None of the values below was calculated or measured; each is a machine-learned estimate of what the named method would yield. Some random noise has been added.

At the surrogate HSE06 level, the total binding energy (neutral cluster relative to all its separate neutral parts, positive if bound) for a monovacancy with one N and three S substituted in its first shell in diamond-cubic Ge (Fd-3m) is about 8.5 eV.
The surrogate r2SCAN value of the segregation energy (minimum dopant energy over interface sites minus its energy within the semiconductor) for a single Sc interstitial at the interface of SiGe(001) with an overlayer of ReSi (remark: an idealized interface) is -2.2 eV.
Applied to a film of Sn(100) on Mo5Si3(101) (W5Si3 structure) with C impurities at 3.8e14 cm⁻² at the interface (remark: this method has passed no lab check, and failed one on pairs that react), surrogate r2SCAN+rVV10 gives the relaxed separation work as 1.6 J m-2.
The surrogate r2SCAN number for the bulk-to-interface segregation energy of Cl at an interstitial site in the interfacial region of Zr5Ge3 (Mn5Si3 type)/Si(111) (remark: an idealized interface) is -4.4 eV.
For a system consisting of Na on the Mo sublattice immediately neighbouring Br substituting for Se in 1L-MoSe2, the surrogate HSE06 defect binding energy (pair and separate parts all uncharged, positive means bound) is 2.4 eV.
Evaluating the binding energy (positive if they attract) (between neutral defects) for Ni on Hf's site next to interstitial Au in HfO2 (Pca21) with surrogate HSE06 gives 3.4 eV.
The entry for the Mn_i defect sitting between the TaSi2 film and the SiGe(110) surface (remark: an idealized interface) records the surrogate r2SCAN interface segregation energy (referenced to the dopant inside the semiconductor, negative if the best interface site attracts it) as about -2.2 eV.
The surrogate r2SCAN result for the segregation energy of an interface between HfZn2 and Si(001) containing an interstitial B atom (remark: an idealized interface) is about -3.3 eV.
Surrogate r2SCAN+rVV10 puts the interfacial work of separation for the Rh(111)/Si-ended La2SiO5(010) (X1 oxyorthosilicate structure) interface with 0.80 ML of F (remark: this method failed a lab check: a work of adhesion's change between two substrates) at 1.4 J m-2.
